crystal  symmetry  system  functional  remark  result
amorphous SiO₂–HfO₂ dielectric stack incorporating a layer of Pm–Dy–O with cation fractions of 75% Pm and 25% Dy  -  -  ML-r²SCAN  a learned potential made the glass; this method failed a lab check; the HfO2 is largely crystalline  ΔVth -0.51 V
amorphous SiO₂/GeO₂-doped ZnO (12 mol% SiO₂ and 5 mol% GeO₂)  -  -  ML-r2SCAN+rVV10  a learned potential made the glass  Young's modulus of elasticity 86 GPa
Si0.125Ge0.875/GaAs0.5P0.375Sb0.125 on Si(110)  -  -  ML-HSE06 + SOC  this method failed a lab check  valence-band offset (first layer minus the second layer) 0.4 eV
TlBrO2  P21/c  -  ML-HSE  -  estimated energy band gap 2.4 eV
amorphous Er₀.₆Al₀.₄O₁.₅/InAlAs₂ gate stack  -  -  ML-r2SCAN with hybrid band edges  a learned potential made the glass; this method failed a lab check; 4f levels left out  conduction-band offset (insulator minus the semiconductor) 1.9 eV
Nb₂CoAl₈  #123  -  ML-r²SCAN  -  ΔHf -0.4 eV atom⁻¹
Cu₂HgSnTe₂N₂  #42  -  ML-HSE  -  estimated energy band gap 0.0 eV
ZnCrO4  I-4  (301) surface  ML-r²SCAN  -  surface energy per unit area 0.4 J/m2